These calculated values have been blurred a little, so none is exact.

The approximate HSE06 result for the transition level below conduction band (+1/-2) of a W dopant on a Hf site next to a vacant Hf site (W_Hf–Va_Hf) in HfZrO4 (Pc, No. 7, chemically ordered alloy) (remark: the host may rearrange around W_Hf–v_Hf(+1); W_Hf–v_Hf can rearrange into a lower defect; a level of W_Hf–v_Hf may be missing) is about 4.26 eV.
In the approximate HSE06 description of an O dopant on an As site next to a Zn dopant on a Ga site (O_As–Zn_Ga) in GaAs, the binding energy (positive if they attract) (between neutral defects) is 2.0 eV.
Approximate HSE06 + SOC | the AlP0.125As0.875/AlAs heterojunction, pseudomorphic on GaAs(001) | hole barrier from the first layer into the second | 0.01 eV
For the work of separation of a film of Cr (100) on InBi (001), approximate r2SCAN+rVV10 yields 2.0 J/m².
Note that the approximate HSE06 migration barrier (in all three dimensions) for La_i migration in ZnSe (charge state +3) is about 0.9 eV.
Going by approximate r2SCAN+rVV10 with HSE06 band edges, the hole barrier from the lower sheet into the upper for the MoSi2N4/PtSSe vdW heterojunction (remark: this method failed a lab check: barrier for holes) should be -0.5 eV.
Within approximate HSE06, the metastable transition level below conduction band (+3/+2) for a N dopant on a P site next to a vacant P site (N_P–Va_P) in InP comes to 0.84 eV.
With exchange and correlation described by approximate HSE06, the binding energy (positive if they attract) (between neutral defects) for a Zn dopant on a Ga site next to a vacant Ga site (Zn_Ga–Va_Ga) in GaAs (remark: Zn_Ga–v_Ga(0) can rearrange into a lower defect; the host may rearrange around Zn_Ga–v_Ga(0); Zn_Ga–v_Ga can rearrange into a lower defect; v_Ga can rearrange into a lower defect) is about 1.07 eV.
Modelling a Ca dopant on an Y site next to a vacant O site (Ca_Y–Va_O) in cubic Y2O3 with approximate r2SCAN, one finds that the binding energy (positive if they attract) (Ca_Y(-1) + v_O(0) → Ca_Y–v_O(-1)) is about 0.08 eV.
The predicted electron barrier for RhSi on Si (111), with W segregated at the interface (remark: this method failed its lab check), using approximate r2SCAN with HSE06 band edges, is about 0.06 eV.
